# Predictions of a model fitted to DFT for materials that may not exist (not simulated directly)

[ML-r²SCAN] ZnAl2SiN4 (space group I-42m), (102) surface: ionization energy = 5.41 eV
[ML-r²SCAN] MgZn3(NH2)2F6 (space group Pmn21), (010) surface: ionization energy = 6.41 eV
[ML-r2SCAN+rVV10] (110)-oriented CuMnGaS3 surface (space group I-42d, no. 122): ionization energy = 5.66 eV
[ML-r2SCAN+U] LuBi3O6 (space group P-1), (101) surface: ionization energy = 5.07 eV
[ML-r²SCAN] (100)-oriented CsCuAl2Se4 surface (space group Ima2, no. 46): ionization energy = 4.19 eV
[ML-r²SCAN] MgBe9Zn2O12 (space group R3m), (11-20) surface: ionization energy = 6.04 eV
[ML-r²SCAN] lanthanum borate (LaBO3) (space group P21/m, no. 11), (100) face: ionization energy = 5.98 eV
[ML-r²SCAN] (100)-oriented Pb2(NH2)F3 surface (space group C2, no. 5): ionization energy = 5.89 eV
[ML-r²SCAN] (0001)-oriented CsK2SmV2O8 surface (space group P-3m1, no. 164) (remark: 4f levels left out): ionization energy = 6.16 eV
[ML-r²SCAN] (110)-oriented K2NaP3O6S3 surface (space group P213, no. 198): ionization energy = 6.00 eV
[ML-r²SCAN] (110)-oriented RbGdCr4S8 surface (space group Pmn21, no. 31): ionization energy = 4.61 eV
[ML-r2SCAN+rVV10] magnesium telluride (MgTe) (space group Cm, no. 8), (111) face: ionization energy = 5.91 eV
[ML-r2SCAN+U+rVV10] (11-20)-oriented Na3CuF6 surface (space group R-3, no. 148): ionization energy = 7.37 eV
[ML-r²SCAN] YDS (Y2Si2O7) (space group P21/c, no. 14), (010) face: ionization energy = 6.81 eV
[ML-r²SCAN] (001)-oriented BaLa2S2F4 surface (space group I4/mmm, no. 139): ionization energy = 6.19 eV
[ML-r2SCAN+rVV10] (001)-oriented BaSrNI surface (space group Amm2, no. 38): ionization energy = 3.88 eV